{"compound": "YP3O9", "space_group": "C2/c", "method": "ML-DFT-r2SCAN", "estimated VBM–CBM gap [eV]": 6.56}
{"compound": "HgKSb", "space_group": "P63/mmc", "system": "(10-12) face", "method": "ML-r²SCAN+rVV10", "WF [eV]": 3.72}
{"compound": "Rh2NiY4", "space_group": "R-3m", "method": "ML-DFT-r2SCAN", "formation enthalpy [eV atom⁻¹]": -0.63}
{"compound": "Zn(IO3)2", "space_group": "P21", "method": "ML-r²SCAN and r²SCAN+rVV10", "ε_∞": 3.89}